Rough figures, taken from calculations and perturbed at random.

Entry for the W Σ19(116) GB with interstitial B at site 2: approximate r2SCAN meta-GGA segregation energy normalised per defect = -3.95 eV.
Evaluating the metastable (1−/2−) thermodynamic transition level above the valence band edge for Ga on Sn's site next to Na on Sn's site in α-SnO (P4/nmm) with approximate r2SCAN meta-GGA gives about 0.1 eV.
The entry for Ca on La's site next to N on O's site in rhombohedral LaAlO3 (R-3c) records the approximate r2SCAN meta-GGA E<sub>rel</sub> (lowest found at r = 4.74 Å, q = -2, zero at the nearest pair) as about -0.26 eV.
As for a-Ti<sub>0.50</sub>Si<sub>0.50</sub>/Si interface model 14 with B_Si in plane 2 (site 1, 4 Si in the first shell), the segregation energy ΔE<sub>seg</sub> vs. bulk with approximate r2SCAN (Ansatz, on VASP's structure, k points: 4) comes out at -0.53 eV.
For interstitial Sb diffusion in zinc-blende boron nitride (3+ charge state) (remark: r2SCAN's barrier changed by -0.38 eV from the smaller supercell to the larger, so it may not be converged in the cell's size), the barrier to long-range migration in three dimensions at the approximate HSE06 hybrid DFT level of theory is about 6.06 eV.
The approximate PBE0 data give the E<sub>bind</sub> ((Si<sub>Al</sub>–O<sub>i</sub>)<sup>2+</sup> from Si<sub>Al</sub><sup>1+</sup> + O<sub>i</sub><sup>1+</sup>, > 0 is attractive) for a pair made of an O self-interstitial and a Si dopant on an Al site in sapphire (aluminum oxide) as -0.77 eV.
For Au migration by the vacancy mechanism in Ta (Im-3m, bcc, on Ta's site, paired with a vacancy of Ta), the energy of the highest saddle point for an impurity jump at the approximate r2SCAN meta-GGA level of theory is about 1.3 eV.
For F on O's site next to Ta on Hf's site in HfZrO4 (Pc, an ordered alloy), the E<sub>rel</sub> (lowest found at r = 4.77 Å, q = +2, zero at the nearest pair) expected from approximate r2SCAN meta-GGA is -0.2 eV.
For reference, the approximate r2SCAN meta-GGA upper bound to the energy barrier for 2D migration in the (2 0 -1) plane for interstitial N diffusion in β-gallium(III) oxide (3+ charge state) is 1.7 eV.
The value we adopt for the approximate HSE06 hybrid DFT interstitial site energy at the interface, referenced to the main interface site of H as an interstitial at the interface of In0.5Ga0.5As on InP(001) (1.43×10¹⁴ per cm²) is about 0.01 eV.
If you need the ideal work of separation (W<sub>sep</sub>) for Pmmn Cu3Ge(001) on R-3m KNdS2(0001) (remark: this method failed a lab check: work of separation), approximate r2SCAN+rVV10 gives 0.14 J m-2.
When F in Mo at 600 K is treated with approximate r2SCAN meta-GGA, the free energy of grain boundary segregation is about -3.45 eV.
With the approximate HSE06 hybrid DFT functional, the E<sub>bind</sub> (neutral defects, > 0 is attractive) for a pair made of a Hf dopant on a Si site and a Ge dopant on a Si site in low quartz (silica) works out to about -0.07 eV.
In this work, the E<sub>bind</sub> ((F<sub>O</sub>–V<sub>Si</sub>)<sup>2-</sup> from F<sub>O</sub><sup>1+</sup> + V<sub>Si</sub><sup>3-</sup>, > 0 is attractive) for a pair made of a Si vacancy and a F dopant on an O site in sinoite (disilicon dinitride oxide) (remark: v_Si(-3) may not be converged; v_Si can rearrange into a lower defect) at the approximate PBE0 level is about 5.05 eV.
